Machine-learning estimates, not calculations

A complex of a gallium interstitial and an extra, interstitial hydrogen atom in wurtzite GaN [P63mc] was studied in surrogate HSE06, where its energy lowering upon pairing, Ga_i(+3) + H_i(+1) → Ga_i–H_i(+4) equals -0.98 eV.
Mo on the C site paired with a C vacancy in charge state +2 in SiC (3C) was studied in ML-r2SCAN, where its hopping barrier for long-range diffusion equals 5.69 eV.
A nearest-neighbor pair of substitutional Mo on the Hf sublattice and Be substituting for Hf in polar orthorhombic HfO2 was studied in estimated HSE06 (remark: shallow levels aren't counted), where its -4/-5 level, VBM-referenced equals 5.52 eV.
Within ML-estimated HSE06, the 1NN complex of Na at a site normally held by B with Mo at a site normally held by B in bulk hexagonal BN is found to have a complex binding energy for total charge +2 of 2.35 eV.
Within ML-HSE06, In on C's site next to Mg on C's site in C [Fd-3m] (remark: shallow levels aren't counted) is found to have a transition level above valence band (0/-1) of 2.18 eV.
A F interstitial paired with interstitial Na in alpha-quartz SiO2 was studied in ML-predicted HSE06 (remark: shallow levels aren't counted), where its position of the 0/-2 level above the VBM equals 7.52 eV.
Interstitial Na beside N substituting for Al in wurtzite AlN was studied in surrogate HSE06, where its neutral complex dissociation energy equals 4.26 eV.
A Fe interstitial beside N on the O site in wurtzite ZnO [P63mc] was studied in ML-predicted HSE06 (remark: shallow levels aren't counted), where its +1/0 level, VBM-referenced equals 2.05 eV.
A single N atom replacing O and a single N atom replacing O on neighbouring sites in cubic Y2O3 [Ia-3] was studied in estimated HSE06 (remark: shallow levels aren't counted), where its (+4/+3) level measured from the valence band maximum equals 0.94 eV.
Se substituting O and migrating via a O vacancy [+2] in monoclinic ZrO2 was studied in ML-HSE06, where its kinetic barrier to long-range diffusion equals 2.53 eV.
Silver replacing a silicon atom next to a manganese atom at an interstitial site in diamond cubic Si [Fd-3m] was studied in ML-HSE06, where its binding energy (positive if they attract) (Ag_Si(-1) + Mn_i(+1) → Ag_Si–Mn_i(0)) equals 1.86 eV.
Mobile interstitial Fe with charge 0 in θ-Al2O3 was studied in surrogate r2SCAN, where its activation energy for migration equals 0.19 eV.